Machine-learning estimates, not calculations

## zinc-blende cadmium(II) telluride (#216), migration of the Ca interstitial, q = +2
surrogate DFT-r2SCAN results
migration barrier: 0.98 eV

## zinc-blende ZnTe, Ni_i–Sr_Zn pair
ML-estimated DFT-HSE06 results
remark: shallow levels aren't counted
charge-state transition level (+/2+) under the CBM: 2 eV

## cubic boron monoarsenide, V_B–Mo_B pair
estimated DFT-HSE06 results
binding energy E_b (energy cost of separating the pair) for Mo_B^{0} + V_B^{-} -> (Mo_B-V_B)^{-}: 2.23 eV

## monoclinic hafnium dioxide, Mg_Hf–Cu_Hf pair
ML-estimated DFT-HSE06 results
binding energy E_b (energy cost of separating the pair) for neutral pair from neutral constituents: 1.1 eV

## CuAu-I ordered In0.5Ga0.5As, F_As–Be_Ga pair, ordered alloy phase
ML-predicted DFT-HSE06 results
binding energy E_b (energy cost of separating the pair) for neutral pair from neutral constituents: 1.41 eV

## ordered zinc-blende Si0.5Ge0.5 (#216), migration of the Cr interstitial, q = 0
estimated DFT-HSE06 results
migration barrier: 0.83 eV

## wurtzite gallium(III) nitride, I_N–Hf_Ga pair
ML-DFT-HSE06 results
remark: shallow levels aren't counted
charge-state transition level (+/3+) under the CBM: 0.87 eV

## 4H-SiC (P63mc), Pd on Si's site next to vanadium (V, which isn't a vacancy) on Si's site
estimated DFT-HSE06 results
binding energy E_b (energy cost of separating the pair) for Pd_Si^{0} + vanadium_Si^{0} -> (Pd_Si-vanadium_Si)^{0}: 0.68 eV

## ordered Hf0.5Zr0.5O2 (#7), C_i–F_O pair, ordered alloy phase
ML-DFT-HSE06 results
binding energy E_b (energy cost of separating the pair) for neutral pair from neutral constituents: 1.98 eV

## diamond-cubic elemental silicon (#227), vacancy-assisted diffusion of substitutional As on Si sites, q = -2
ML-predicted DFT-r2SCAN results
migration barrier: 1.04 eV

## hexagonal lanthanum(III) oxide (#164), migration of the C interstitial, q = +2
estimated DFT-r2SCAN results
migration barrier: 1.44 eV

## 2H-tungsten disulphide, F_S–Ag_W pair
ML-predicted DFT-HSE06 results
binding energy E_b (energy cost of separating the pair) for Fermi energy at the valence band edge: 1.3 eV

## diamond-cubic germanium, Mn_i–Al_Ge pair
ML-predicted DFT-HSE06 results
binding energy E_b (energy cost of separating the pair) for Al_Ge^{-} + Mn_i^{2+} -> (Al_Ge-Mn_i)^{+}: 0.89 eV

## w-aluminium nitride, Mn_Al–Li_Al pair
estimated DFT-HSE06 results
binding energy E_b (energy cost of separating the pair) for Li_Al^{2-} + Mn_Al^{0} -> (Li_Al-Mn_Al)^{2-}: 0.35 eV

## alpha-quartz SiO2 (P3221), Fe on Si's site next to interstitial N
surrogate DFT-HSE06 results
binding energy E_b (energy cost of separating the pair) for Fe_Si^{0} + N_i^{+} -> (Fe_Si-N_i)^{+}: 1.84 eV

## zinc-blende ZnSe (F-43m), Cl on Se's site next to Hf on Zn's site
ML-DFT-HSE06 results
binding energy E_b (energy cost of separating the pair) for Cl_Se^{+} + Hf_Zn^{+} -> (Cl_Se-Hf_Zn)^{2+}: -0.26 eV

## bulk 2H-molybdenum(IV) sulfide (#194), migration of the F interstitial, q = +1
surrogate DFT-r2SCAN results
migration barrier: 1.12 eV

## NiSi (Pnma), As migration by the vacancy mechanism, orthorhombic, on Ni's site, paired with a vacancy of Ni
ML-predicted DFT-r2SCAN results
migration barrier: 2.29 eV

## rutile GeO2 (P42/mnm), Be on Ge's site next to interstitial Cu
ML-predicted DFT-HSE06 results
binding energy E_b (energy cost of separating the pair) for Be_Ge^{2-} + Cu_i^{2+} -> (Be_Ge-Cu_i)^{0}: 2.87 eV

## B4 zinc(II) oxide, Hf_Zn–Cd_Zn pair
surrogate DFT-HSE06 results
binding energy E_b (energy cost of separating the pair) for Cd_Zn^{0} + Hf_Zn^{2+} -> (Cd_Zn-Hf_Zn)^{2+}: 0.12 eV

## beta-gallia (#12), V_Ga–Se_O pair
ML-DFT-HSE06 results
binding energy E_b (energy cost of separating the pair) for Se_O^{4+} + V_Ga^{+} -> (Se_O-V_Ga)^{5+}: 7.06 eV

## wurtzite beryllia (#186), migration of the N interstitial, q = +1
ML-predicted DFT-r2SCAN results
migration barrier: 2.19 eV

## MgO (Fm-3m), Ge on Mg's site next to interstitial H
ML-DFT-HSE06 results
binding energy E_b (energy cost of separating the pair) for Ge_Mg^{2+} + H_i^{+} -> (Ge_Mg-H_i)^{3+}: -0.64 eV

## bixbyite indium sesquioxide (#206), Te_O–Hf_In pair
ML-predicted DFT-HSE06 results
binding energy E_b (energy cost of separating the pair) for Hf_In^{+} + Te_O^{4+} -> (Hf_In-Te_O)^{5+}: -1.16 eV

## indium gallium zinc oxide (InGaZnO4) (#10), Zr_In–Be_In pair, ordered alloy phase
ML-predicted DFT-HSE06 results
remark: shallow levels aren't counted
charge-state transition level (0/+) referenced to the VBM: 0.47 eV

## cubic scandium(III) oxide (#206), W_Sc–Ta_Sc pair
surrogate DFT-HSE06 results
remark: shallow levels aren't counted
charge-state transition level (2+/3+) referenced to the VBM: 4.11 eV

## hexagonal boron nitride, Y_B–P_N pair
ML-predicted DFT-HSE06 results
remark: shallow levels aren't counted
charge-state transition level (0/+) referenced to the VBM: 1.92 eV

## tetragonal zirconium oxide (#137), vacancy-assisted diffusion of substitutional Hf on Zr sites, q = -4
estimated DFT-r2SCAN results
migration barrier: 3.26 eV

## Cu2O (Pn-3m), K on Cu's site next to interstitial Be
estimated DFT-HSE06 results
binding energy E_b (energy cost of separating the pair) for K_Cu^{0} + Be_i^{2+} -> (K_Cu-Be_i)^{2+}: 0.39 eV

## zinc-blende GaAs (F-43m), Fe on Ga's site next to Mg on Ga's site
surrogate DFT-HSE06 results
remark: shallow levels aren't counted
charge-state transition level (2−/−) under the CBM: 0.54 eV

## rutile stannic oxide (#136), V_Sn–Zr_Sn pair
surrogate DFT-HSE06 results
binding energy E_b (energy cost of separating the pair) for Zr_Sn^{0} + V_Sn^{0} -> (Zr_Sn-V_Sn)^{0}: 1.12 eV

## C (Fd-3m), O on C's site next to interstitial Cu
ML-predicted DFT-HSE06 results
binding energy E_b (energy cost of separating the pair) for Fermi energy at the valence band edge: -0.41 eV